Calculated results with some random noise added

With approximate HSE, we obtain for a substitutional beryllium impurity at the gallium site adjacent to a gallium vacancy in wurtzite GaN [P6_3mc, #186] (remark: Be_Ga–v_Ga(+1) can rearrange into a lower defect; the host may rearrange around Be_Ga–v_Ga(+1); Be_Ga–v_Ga(0) can rearrange into a lower defect; Be_Ga–v_Ga can rearrange into a lower defect) a transition level below conduction band (+1/0) of 3.3 eV. Calculations on a substitutional strontium impurity at the hafnium site adjacent to a substitutional tantalum impurity at the hafnium site in polar orthorhombic HfO2 [Pca2_1, #29] with approximate HSE yield a transition level below conduction band (-1/-2) of 1.29 eV. Calculations on a substitutional boron impurity at the silicon site adjacent to a substitutional gallium impurity at the silicon site in alpha-quartz SiO2 [P3_221, #154] with approximate HSE (remark: the host may rearrange around B_Si–Ga_Si(0)) yield a transition level below conduction band (0/-1) of 6 eV. With approximate HSE, we obtain for F on O's site next to La on Zr's site in monoclinic ZrO2 [P21/c] (remark: the host may rearrange around F_O–La_Zr(+2)) a transition level below conduction band (+2/+1) of 4.67 eV. Calculations on a substitutional beryllium impurity at the indium site adjacent to a substitutional carbon impurity at the phosphorus site in zinc-blende InP [F-43m, #216] with approximate HSE (remark: Be_In–C_P(+3) has rearranged away from the named sites) yield a transition level below conduction band (+3/-1) of 1.43 eV.